Machine-learning estimates, not calculations

* B2 PrHg(100) covered by tetragonal MoSi2(110): surrogate r2SCAN+rVV10 interface separation energy 2.9 J m-2
* hexagonal Re(0001) covered by tetragonal CuAl2(101): surrogate r2SCAN+rVV10 interface separation energy 4 J m-2
* B35 CoSn(20-21) covered by B2 PrCd(111): surrogate r2SCAN+rVV10 interface separation energy 2.4 J m-2
* monoclinic SrBi2O4(100) covered by CrB-type TaB(010): surrogate r2SCAN+rVV10 (remark: this method failed a lab check: work of separation) interface separation energy 2.1 J m-2
* cubic Rb2Se(110) covered by orthorhombic Sr3GeO(001): surrogate r2SCAN+rVV10 interface separation energy 0.5 J m-2
* Pm-3m ThRh3(100) on Fm-3m Ac(111): surrogate r2SCAN+rVV10 interface separation energy 4.2 J m-2
* trigonal Ho2O2Se(0001) covered by A15 Nb3Te(111): surrogate r2SCAN+rVV10 (remark: this method failed a lab check: work of separation) interface separation energy 2 J m-2
* rhombohedral TlBiS2(01-12) covered by cubic SrHg(100): surrogate r2SCAN+rVV10 (remark: this method failed a lab check: work of separation) interface separation energy 1.8 J m-2
* tetragonal NaMgAs(001) covered by hexagonal BeO(10-10): surrogate r2SCAN+rVV10 interface separation energy 0.8 J m-2
* Ir(111)/TaN-terminated ε-Fe2N-type Ta2N(10−11) interface: surrogate r2SCAN+rVV10 (remark: this method has passed no lab check, and failed one on pairs that react) work of interfacial separation per unit area 3.9 J m-2
* cubic KBr(100) covered by tetragonal BaHI(001): surrogate r2SCAN+rVV10 interface separation energy 0.2 J m-2
* cubic LuRh2(111) covered by B2 YbIn(100): surrogate r2SCAN+rVV10 interface separation energy 3.3 J m-2